Formula & Space group & Method & Energy of the lowest plasmon mode [eV] \\
\hline
orthorhombic Cu1 In4 Sr1 & Cmcm, No. 63 & ML-DFT (r2SCAN) & 11.4 \\
hexagonal In3 N1 Pr5 & P6$_{3}$/mcm, No. 193 & ML-DFT (r2SCAN) & 11.9 \\